Estimated by a model fitted to DFT

1. P-4m2 AlInP2(001) [zincblende (100)] on Ibam Na3AgO2(001): estimated r²SCAN+rVV10 W_sep 1.36 J/m²
2. Pnma ZrPtGe(100) on R-3 Pd20Te7(01-12): estimated r²SCAN+rVV10 W_sep 3.77 J/m²